Estimated by a model fitted to DFT

| crystal | theory | remark | result |
|---|---|---|---|
| Nb(111) on WSi2(110) | ML-predicted r2SCAN+rVV10 | - | work of separation (WoS) 4.6 J/m2 |
| ZnV2O6(201) on AgScSe2(10-10) | ML-predicted r2SCAN+rVV10 | - | work of separation (WoS) 0.8 J/m2 |
| Ir(111) on AlAs(110) | ML-predicted r2SCAN+rVV10 | this method failed a lab check: work of separation | work of separation (WoS) 2.8 J/m2 |
| TaB(001) on Ta2Ni(110) | ML-predicted r2SCAN+rVV10 | - | work of separation (WoS) 5.8 J/m2 |
| C2/m Pt3Si(11-1) on P63/mmc Sr(0001) | ML-predicted r2SCAN+rVV10 | - | work of separation (WoS) 3 J/m2 |
| YNi2(110) on LiTl(110) | ML-predicted r2SCAN+rVV10 | - | work of separation (WoS) 2.2 J/m2 |
| Bi4Se3(0001) on Ni2Ge(101) | ML-predicted r2SCAN+rVV10 | - | work of separation (WoS) 1.3 J/m2 |
| Fddd TiGe2(111) on I41/amd MoB(001) | ML-predicted r2SCAN+rVV10 | - | work of separation (WoS) 2.7 J/m2 |
| Pna21 CdP2(110) on R-3 ZnSnF6(01-12) | ML-predicted r2SCAN+rVV10 | - | work of separation (WoS) 0.5 J/m2 |
| Cu3TaS4(100) on SiO2(001) [P43212] | ML-predicted r2SCAN+rVV10 | - | work of separation (WoS) 1.4 J/m2 |
| V3Sn(100) on ScNi2(100) | ML-predicted r2SCAN+rVV10 | - | work of separation (WoS) 4.8 J/m2 |
| HfSi(110) on Sr2GeSe4(010) | ML-predicted r2SCAN+rVV10 | this method failed a lab check: work of separation | work of separation (WoS) 1 J/m2 |
| Pa(101) on RuAl2(101) | ML-predicted r2SCAN+rVV10 | this method failed a lab check: work of separation | work of separation (WoS) 3.6 J/m2 |
| Zr(10-10) on cubic TaN(100) | ML-predicted r2SCAN+rVV10 | - | work of separation (WoS) 3.9 J/m2 |
| Ti2O3(0001) on Ru(0001) | ML-predicted r2SCAN+rVV10 | - | work of separation (WoS) 2.9 J/m2 |
| LaMg(110) on MgAl2O4(100) | ML-predicted r2SCAN+rVV10 | this method failed a lab check: work of separation | work of separation (WoS) 2.2 J/m2 |
| hexagonal Si3N4(0001) on CuCl(111)A | ML-predicted r2SCAN+rVV10 | - | work of separation (WoS) 1.3 J/m2 |
| Ac(110) on WC(10-10) | ML-predicted r2SCAN+rVV10 | - | work of separation (WoS) 2.8 J/m2 |
| P4/mmm TaRu(110) on P-6m2 ZrTe(10-10) | ML-predicted r2SCAN+rVV10 | - | work of separation (WoS) 1.8 J/m2 |
| YCu5(11-21) on CoSn2(110) | ML-predicted r2SCAN+rVV10 | - | work of separation (WoS) 2.5 J/m2 |
| CuAlTe2(001) on AgIn5Se8(001) | ML-predicted r2SCAN+rVV10 | - | work of separation (WoS) 0.3 J/m2 |
| Fm-3m TaN(100) on P42/mnm RuO2(101) | ML-predicted r2SCAN+rVV10 | - | work of separation (WoS) 3.6 J/m2 |
| MgPd(110) on Bi4Te3(10-14) | ML-predicted r2SCAN+rVV10 | this method failed a lab check: work of separation | work of separation (WoS) 1.4 J/m2 |
| LuPd(111) on Sr4P2O(101) | ML-predicted r2SCAN+rVV10 | this method failed a lab check: work of separation | work of separation (WoS) 1.6 J/m2 |
| TaSb2(10-1) on Sc2C(0001) | ML-predicted r2SCAN+rVV10 | - | work of separation (WoS) 2.3 J/m2 |
| NiSb(10-10) on fcc Co(111) | ML-predicted r2SCAN+rVV10 | - | work of separation (WoS) 2.1 J/m2 |
| MgO(100) on Sb2Te2Se(0001) | ML-predicted r2SCAN+rVV10 | - | work of separation (WoS) 0.3 J/m2 |
| La10Si8O3(10-10) on monoclinic MoO2(100) | ML-predicted r2SCAN+rVV10 | - | work of separation (WoS) 1.9 J/m2 |
| Ir(100) on Ba2SnO4(001) | ML-predicted r2SCAN+rVV10 | this method failed a lab check: work of separation | work of separation (WoS) 1 J/m2 |
| Fm-3m Al(100) on P63/mmc MnBi(10-10) | ML-predicted r2SCAN+rVV10 | - | work of separation (WoS) 1.1 J/m2 |
| Nb2B3(111) on GeSe(100) | ML-predicted r2SCAN+rVV10 | this method failed a lab check: work of separation | work of separation (WoS) 1.4 J/m2 |
| brookite-structured TiO2(001)–CuPd(110) interface | ML-predicted r2SCAN+rVV10 | this method failed a lab check: a work of adhesion's change between two substrates | interfacial cleavage energy 1.2 J/m2 |